Values estimated by a neural network for possibly hypothetical materials.

ML-r²SCAN predicts that B4Pd3Sc (space group #176) has a hydrostatic bulk modulus of 194 GPa.
ML-r²SCAN+rVV10 gives CdMg2S2Se (space group #36) a mean phonon frequency of 206 cm-1.
ML-r²SCAN gives MgPt5Si (space group #123) a reflectance (550 nm) of 61 %.
ML-r²SCAN predicts that AsGe2Mo6Pd24 (space group #156) has a resistivity times mean free path along worst axis of 49 ×10⁻¹⁶ Ω m².